* orthorhombic Ba₆Sr₂Zr₃Sb₄O₂₄ [Pnma, no. 62]: ML-r2SCAN highest zone-center longitudinal optical phonon frequency 820 cm-1
* rhombohedral ordered CdTe₀.₈S₀.₂ [R3m, no. 160]: ML-r²SCAN+rVV10 highest zone-center longitudinal optical phonon frequency 264 cm-1
* MgTeWO6 [R-3c]: ML-r2SCAN highest zone-center longitudinal optical phonon frequency 883 cm-1
* monoclinic SrLaAgSe₃ [P2₁/m, no. 11]: ML-r²SCAN+rVV10 highest zone-center longitudinal optical phonon frequency 203 cm-1
* ZnAg3Te6Mo4Se4 [Pc]: ML-r2SCAN highest zone-center longitudinal optical phonon frequency 295 cm-1
* triclinic K₂Na₂MgBeBr₄F₄ [P1̄, no. 2]: ML-r2SCAN highest zone-center longitudinal optical phonon frequency 811 cm-1
* cubic La₂InGaN₄ [Pm3̄, no. 200]: ML-r2SCAN highest zone-center longitudinal optical phonon frequency 654 cm-1
* rhombohedral KSbF₆ [R3̄, no. 148]: ML-r2SCAN highest zone-center longitudinal optical phonon frequency 681 cm-1